Na2Tl2ZnIn3Cl9 (P2_1/m, monoclinic) | ML-r²SCAN+rVV10 (remark: without LO-TO splitting) | ω_max(Γ): 271 1/cm
Zn3BeSe4 (P-3, trigonal) | ML-DFT (r2SCAN) (remark: without LO-TO splitting) | ω_max(Γ): 505 1/cm